* YAg2Sn (space group R-3m): ML-r²SCAN total solar absorptance of an opaque surface 43.5 %
* Fe2V2Ni3 (space group C2/m): ML-r²SCAN total solar absorptance of an opaque surface 37.7 %
* Sr2Ga (space group C2/m): ML-r²SCAN total solar absorptance of an opaque surface 43.8 %
* NbCrNiRh (space group Pmmm): ML-r²SCAN total solar absorptance of an opaque surface 37.2 %
* Sc4TaIn3Ga8Ag4 (space group I-4m2): ML-r²SCAN total solar absorptance of an opaque surface 38.1 %
* Sc6MnRh5 (space group Immm): ML-r²SCAN total solar absorptance of an opaque surface 41.5 %
* CaMgTi2Al (space group I-4m2): ML-r²SCAN total solar absorptance of an opaque surface 43.8 %
* Fe8Ca2Pt (space group P6mm): ML-r²SCAN total solar absorptance of an opaque surface 39.3 %
* BaCo (space group P63/mmc): ML-r2SCAN+rVV10 total solar absorptance of an opaque surface 52.9 %
* Nb2Cu6Si3Ni9Pd (space group P2/m): ML-r²SCAN total solar absorptance of an opaque surface 38.3 %
* CaSrCuSi (space group R3m): ML-r2SCAN+rVV10 total solar absorptance of an opaque surface 45.9 %
* La3V2Zn12Ir19 (space group P4/mmm): ML-r²SCAN total solar absorptance of an opaque surface 39.1 %
* Mg12Ca6Ga (space group R-3): ML-r²SCAN total solar absorptance of an opaque surface 21.1 %
* Y2Zn3Pd3Pt3Au (space group Cmmm): ML-r²SCAN total solar absorptance of an opaque surface 38.3 %
* NpZn3Ag3Cl8F9 (space group P-6m2): ML-r2SCAN+U total solar absorptance of an opaque surface 83.3 %
* Zr9Mo8W3O4 (space group P4/mmm): ML-r²SCAN total solar absorptance of an opaque surface 41.1 %